* LaRhIrAl5 (Imm2, #44): ML-DFT (r2SCAN) intrinsic resistivity at 300 K 23.3 μΩ-cm
* Nb8TlN4 (C2/m): ML-DFT (r2SCAN) intrinsic resistivity at 300 K 82 μΩ-cm
* Cu3Si6Ir14 (P2/m, #10): ML-PBEsol + SOC intrinsic resistivity at 300 K 32.9 μΩ-cm
* Y2VMg3 (R-3m, #166): ML-DFT (r2SCAN) intrinsic resistivity at 300 K 51 μΩ-cm
* Ba4Zr9Mn3Nb10O21 (Cmcm, #63): ML-DFT (r2SCAN) intrinsic resistivity at 300 K 69 μΩ-cm
* CaIrIn5 (P4/mmm, #123): ML-DFT (r2SCAN) intrinsic resistivity at 300 K 15.3 μΩ-cm
* Er2InTe3 (Cmcm, #63): ML-DFT (r2SCAN) intrinsic resistivity at 300 K 76 μΩ-cm
* ZrCrSi2 (Immm, #71): ML-DFT (PBEsol) intrinsic resistivity at 300 K 98 μΩ-cm
* Ti3BiB (P6122, #178): ML-PBEsol + SOC intrinsic resistivity at 300 K 73 μΩ-cm
* HfPtIn (P-62m, #189): ML-PBEsol + SOC intrinsic resistivity at 300 K 71 μΩ-cm
* BaMg (Pm-3m, #221): ML-DFT (r2SCAN) intrinsic resistivity at 300 K 37.3 μΩ-cm
* HfTa2W4 (I4/mmm, #139): ML-DFT (r2SCAN) intrinsic resistivity at 300 K 13.4 μΩ-cm